Values estimated by a neural network for known or invented materials (not first-principles results)

copper(I) gallium oxide in R-3m, #166, O-site B (B_O) by ML-r2SCAN with HSE06 band edges (remark: further charges may be stable) => E(0/1-) - E_VBM 1.2 eV
Sr2MgSnS5 in Cmc21, #36 by ML-r²SCAN => hole mass 1.7 mₑ
GdBi2SnNbO9 in P21, #4 by ML-HSEsol => low-frequency dielectric constant 43
K2ZnSnSe4 in P4/nbm, #125 by ML-evGW0 => predicted VBM–CBM gap 3.3 eV
Tb2Ni2In in Cmmm by ML-r²SCAN => plasma frequency 4.4 eV
La0.5Y0.5ScO3/Ba0.5Pb0.5Hf0.25Ti0.75O3 on LSAT(001) by an ML model of a dielectric-dependent hybrid with spin–orbit coupling (remark: this method failed a lab check) => CBM of the second layer relative to the first layer -3.0 eV
β-Ga1.75Al0.25O3–β-Al0.75In0.5Ga0.75O3 heterointerface on a (001) β-Al0.75In0.5Ga0.75O3 substrate by an ML model of a dielectric-dependent hybrid with spin–orbit coupling (remark: this method failed a lab check) => CBM of the second layer relative to the first layer 0.0 eV
Al (110)/Sr2GeSe4 (100) contact by ML-r2SCAN+rVV10 with HSE06 band edges (remark: this method failed a lab check) => φBn 0.5 eV
amorphous Hf79Ti13Nb8 oxide by ML-r2SCAN+rVV10 (remark: a learned potential made the glass) => volumetric mass density 8.4 g/cm3
ScZr2Ru3 in P4/mmm, #123 by ML-r2SCAN, from the Fermi surface => average plasma frequency ωp 5.4 eV
monolayer Bi2Se3 on NiAl(110) by ML-r2SCAN+rVV10 => ideal work of separation (unrelaxed) 1.6 J/m²
Cs2Ga2GeTeO9 in P21/m, #11 by ML-HSE06 => low-frequency dielectric constant 9
LaAgGe2Se6 bilayer by ML-r2SCAN+rVV10 (remark: this method failed a lab check) => separation work 0.30 J/m²
a-Si0.69Mg0.31Ox by an ML model of a learned potential => volumetric mass density 2.4 g/cm3
monolayer antimonene/Ir (100) interface by ML-r2SCAN+rVV10 => ideal work of separation (unrelaxed) 2.5 J/m²
Fm-3m Ag(100) on I-42d CuGaTe2(103) by ML-r2SCAN+rVV10 (remark: this method failed a lab check) => interface separation energy 1.1 J/m²